Estimated by a model fitted to DFT

| formula | functional | remark | ideal work of separation [J/m²] |
|---|---|---|---|
| P6/mmm AlB2(10-11) on Pm-3m LaZn(110) | surrogate r²SCAN+rVV10 | - | 2.32 |
| F-43m HoNiSb(110) on Pnma MoO3(100) | surrogate r²SCAN+rVV10 | - | 1.67 |
| P63/mcm Y5Si3(10-10) on C2/m Sr2Ru3O10(100) | surrogate r²SCAN+rVV10 | - | 4.51 |
| Pd$_2$B(010) [Pnnm] on MgB$_2$(0001) [P6/mmm] | surrogate r²SCAN+rVV10 | - | 2.53 |
| MgPd(110) [Pm$\bar{3}$m] on Bi(01$\bar{1}$2) [R$\bar{3}$m] | surrogate r²SCAN+rVV10 | - | 1.44 |
| TaN(10$\bar{1}$1) [P$\bar{6}$2m] on BaSb$_2$O$_6$(10$\bar{1}$2) [P$\bar{3}$1m] | surrogate r²SCAN+rVV10 | this method failed a lab check: work of separation | 2.84 |
| Pm-3m NbIr3(111) on P-6m2 WN(0001) | surrogate r²SCAN+rVV10 | - | 7.29 |
| Mg(0001) [P6$_3$/mmc] on NbIr$_3$(100) [Pm$\bar{3}$m] | surrogate r²SCAN+rVV10 | - | 4.04 |
| NdPt$_2$(110) [Fd$\bar{3}$m] on NbN(100) [Fm$\bar{3}$m] | surrogate r²SCAN+rVV10 | - | 2.17 |
| Zr$_2$Ni(211) [I4/mcm] on Al(100) [Fm$\bar{3}$m] | surrogate r²SCAN+rVV10 | - | 3.74 |
| Mg(10$\bar{1}$0) [P6$_3$/mmc] on SrPd$_5$(11$\bar{2}$1) [P6/mmm] | surrogate r²SCAN+rVV10 | - | 2.91 |
| ZrW$_2$(110) [Fd$\bar{3}$m] on LaMg$_2$(110) [Fd$\bar{3}$m] | surrogate r²SCAN+rVV10 | - | 3.29 |
| CaSnO$_3$(10$\bar{1}$4) [R$\bar{3}$] on HgCdTe$_2$(100) [P$\bar{4}$m2] [zincblende (110)] | surrogate r²SCAN+rVV10 | - | 0.56 |
| P21/m NbSe3(10-1) on Fd-3m Ge(111) | surrogate r²SCAN+rVV10 | this method failed a lab check: work of separation | 0.58 |
| W$_5$Si$_3$(100) [I4/mcm] on WP$_2$(010) [Cmc2$_1$] | surrogate r²SCAN+rVV10 | - | 2.38 |
| Cmcm NbB(001) on R-3m Ba3P2O8(0001) | surrogate r²SCAN+rVV10 | this method failed a lab check: work of separation | 0.75 |
| CuBSe$_2$(101) [I$\bar{4}$2d] on GdScO$_3$(100) [Pnma] | surrogate r²SCAN+rVV10 | - | 1.24 |
| W(111) [Im$\bar{3}$m] on ZnSb(001) [Pbca] | surrogate r²SCAN+rVV10 | this method failed a lab check: work of separation | 2.74 |
| InBi(102) [P4/nmm] on Cu(111) [Fm$\bar{3}$m] | surrogate r²SCAN+rVV10 | - | 1.54 |
| In(110) [I4/mmm] on TaN(11$\bar{2}$0) [P$\bar{6}$2m] | surrogate r²SCAN+rVV10 | - | 1.14 |
| PdSb$_2$(110) [Pa$\bar{3}$] on BP(110) [F$\bar{4}$3m] | surrogate r²SCAN+rVV10 | this method failed a lab check: work of separation | 1.86 |
| Fm-3m ScAs(100) on P-421c Pd4Se(001) | surrogate r²SCAN+rVV10 | - | 2.47 |
| Zr(0001) on B-ended AlB2(0001) (aluminium diboride structure) | surrogate r²SCAN+rVV10 | this method has passed no lab check, and failed one on pairs that react | 5.23 |
| Os(0001) [P6$_3$/mmc] on BeSe(110) [F$\bar{4}$3m] | surrogate r²SCAN+rVV10 | this method failed a lab check: work of separation | 1.67 |
| TaP(001) [I4$_1$md] on RhSi(111) [P2$_1$3] | surrogate r²SCAN+rVV10 | - | 4.84 |
| Nb$_2$C(201) [Pnma] on TiRu(100) [Pm$\bar{3}$m] | surrogate r²SCAN+rVV10 | - | 5.23 |
| Pt(111) [Fm$\bar{3}$m] on SiO$_2$(110) [I$\bar{4}$2d] | surrogate r²SCAN+rVV10 | this method failed a lab check: work of separation | 1.5 |
| P63/mmc ZrNi3(10-11) on Fm-3m Al(111) | surrogate r²SCAN+rVV10 | - | 4.48 |
| YSi$_2$(001) [I4$_1$/amd] on CaTiO$_3$(010) [Pnma] | surrogate r²SCAN+rVV10 | this method failed a lab check: work of separation | 1.27 |
| YSi(010) [Cmcm] on NbN(100) [Fm$\bar{3}$m] | surrogate r²SCAN+rVV10 | - | 1.71 |
| B-terminated aluminium diboride-type ScB$_2$(0001)/Al(111) interface | surrogate r²SCAN+rVV10 | this method has passed no lab check, and failed one on pairs that react | 3.65 |
| CoAl(100) [Pm$\bar{3}$m] on YPo(100) [Fm$\bar{3}$m] | surrogate r²SCAN+rVV10 | - | 2.97 |